{"formula": "monoclinic Mo3W4", "sg": "C2/m", "xc": "ML-DFT-r2SCAN", "remark": "without LO-TO splitting", "highest Γ-point phonon frequency [cm⁻¹]": 252}
{"formula": "CsAlPdF6", "sg": "Cm", "xc": "ML-DFT-r2SCAN", "electron effective mass m* [m_e]": 16.4}
{"formula": "tetragonal KPb", "sg": "I41/acd", "case": "Pb vacancy diffusion, ion charge: 2, path: the easiest", "xc": "ML-r2SCAN+rVV10 on a learned potential's paths", "Em [eV]": 0.77}
{"formula": "orthorhombic Cr2Ge5Ti4", "sg": "Ibam", "xc": "ML-DFT-r2SCAN", "shear modulus G [GPa]": 92}
{"formula": "monoclinic Hf2PtRh5Ti6", "sg": "C2/m", "xc": "ML-DFT-r2SCAN", "predicted band-gap energy [eV]": 0.00}
{"formula": "monoclinic O4SbY", "sg": "Pc", "xc": "ML-r2SCANh", "static dielectric constant κ": 14.4}
{"formula": "1L-MoSi2N4 contacted by PdTe2", "xc": "ML-r2SCAN+rVV10", "work per unit area to rigidly separate the interface [J/m^2]": 0.27}
{"formula": "orthorhombic Co5Ga6O18Sm", "sg": "Pmc21", "xc": "ML-DFT-HSE06", "remark": "4f levels left out", "predicted band-gap energy [eV]": 3.69}
{"formula": "Im-3m Nb(111) on F-43m BeS(110)", "xc": "ML-r2SCAN+rVV10", "remark": "this method failed a lab check", "work per unit area to separate the interface into two free surfaces [J/m^2]": 1.65}
{"formula": "Ta2Zr2S9 in contact with Ge7Sn", "xc": "ML-r2SCAN with hybrid band edges", "remark": "a learned potential made the glass; this method failed a lab check", "conduction-band offset (Ta2Zr2S9 minus Ge7Sn) [eV]": 1.57}
{"formula": "orthorhombic Al4B2O12Sr3", "sg": "Pbcn", "case": "evaluated at temperature T = 300 K", "xc": "ML-DFT-r2SCAN", "isotopically pure lattice thermal conductivity [W/(m·K)]": 2.66}
{"formula": "SnGeS glass (atomic ratio Sn:Ge:S = 15:74:11)", "xc": "ML-r2SCAN+rVV10", "remark": "a learned potential made the glass", "E [GPa]": 68}